Estimated by a model fitted to DFT

Crystal; Case; Theory; Defect-pair binding energy for Cu_Hf(-2) + Si_Hf(0) → Cu_Hf–Si_Hf(-2) [eV]
m-HfO2; substitutional copper on the hafnium sublattice paired with a Si_Hf substitution; estimated HSE06; 0.99